| compound | functional | remark | formation energy per atom (ΔE<sub>f</sub>) [eV/atom] |
|---|---|---|---|
| a-Si-Y-Sc-O-N (cation ratio Si:Y:Sc = 76:16:8, N/(N+O) = 0.2) | ML-DFT (r2SCAN) | a learned potential made the glass | -2.68 |